A fitted model's guesses for known or invented materials:

film of TiSb₂ on AlGaN₂(0001) by ML-r²SCAN with HSE06 band edges (remark: this method failed a lab check) -> Φ_Bn 1.11 eV
Zr₂Ti₄ZnMg₅N₁₂ in C2/m by ML-DFT (r2SCAN) -> shear modulus 147 GPa
IrNaCs₃O₄ in C2/c, at 300 K by ML-DFT (r2SCAN) -> lattice contribution to thermal conductivity in the isotopically pure limit 1.02 W/m·K
Al₂Ti₄LiNaO₁₂ in P6₃mc, temperature: 300 by ML-DFT (r2SCAN) -> isotope-pure κ_ph at T = 300 K, averaged over directions (BTE, r2SCAN) 4.4 W/m·K
ML MoTe₂/Ag(110) by ML-r²SCAN+rVV10 with HSE06 band edges (remark: this method failed a lab check) -> Φ_Bn 0.40 eV
SiO₂(111) (α-cristobalite structure)/NiAl(110) interface by ML-r²SCAN+rVV10 (remark: this method failed a lab check) -> ideal work of separation 0.66 J m⁻²
Y₂La₃Si₅ in C2/m by ML-DFT (r2SCAN) -> Drude plasma energy ħΩ_p 2.20 eV
C₂Co₂Al₇ in R3̄m by ML-DFT (r2SCAN) -> bulk modulus B 149 GPa